# Surrogate-model predictions for known or invented materials

When FeGa₄Mo₃PSi₃ (space group C2/c) is calculated with ML-r²SCAN, the interband contribution to ε_2 at 1.5 eV is 18.0. We ran ML-r²SCAN on Pd4Zn3Al (space group P4/mmm) and found that its minimum unscreened plasma energy over polarizations is 6.43 eV. We ran ML-r²SCAN+U on Li₄O₁₆Ru₃Ti₅ (space group P2₁) and found that its estimated lowest direct bandgap is 0.81 eV. We ran ML-r²SCAN+rVV10 and r²SCAN on AsBeK (space group P6₃/mmc) and found that its effective mass of the electron polaron is 0.57 m₀. We ran ML-r²SCAN with HSE06 band edges on a Vac_Ca center in Ag₂CaS₄W (space group P3) (under the most favorable growth conditions for the defect) (remark: further charges may be stable) and found that its energy of formation for net charge +1 with the electron chemical potential at the VBM is 1.42 eV. We ran ML-r²SCAN+rVV10 and r²SCAN on AgInOTe (space group Cc) and found that its Froehlich coupling parameter of the electron polaron is 0.348. When Ag₃AuO₄STe (space group P2₁3) is calculated with ML-r²SCAN, the infrared intensity sum is 4928 km/mol. We ran ML-r²SCAN on a neutral Ac vacancy in AcIr2In2 (space group I4/mmm) (Ac-rich) and found that its unrelaxed E_form is 5.06 eV. We ran ML-r²SCAN+rVV10 on a Vac_Ni[0] center in NiTb₂Te₄ (space group P2₁) (remark: 4f moments left out) and found that its change in net magnetic moment per vacancy is 0.028 μB. When HgC₃PH₄I₂ (space group P-1) is calculated with ML-r²SCAN, the r2SCAN band gap without spin-orbit coupling is 2.34 eV. We ran ML-r²SCAN with HSE06 band edges on a F_S center in ordered MgSe₀.₅S₀.₅ (space group P3m1) (under the most favorable growth conditions for the defect) (remark: further charges may be stable) and found that its energy of formation for net charge +1 with the electron chemical potential at the VBM is -1.23 eV. When CaLa2Zr2BiPd6 (space group F-43m) is calculated with ML-r²SCAN, the R(633 nm) is 48.2 %. We ran ML-r²SCAN on CoHfMnSi (space group P1) and found that its θ_Debye is 453 K. When a Si_Ga center in Ba₂GaGeN (space group P2₁/m) is calculated with ML-r²SCAN+rVV10 with HSE06 band edges (remark: further charges may be stable), the donor ionization energy (+1/0) is 0.00 eV. We ran ML-r²SCAN on CoNb₄P (space group P4/mcc) and found that its unscreened free-carrier plasma energy ħω_p is 2.44 eV. We ran ML-r²SCAN on La₆Pd₆SbY₆ (space group Pnnm) and found that its bulk modulus B is 57 GPa.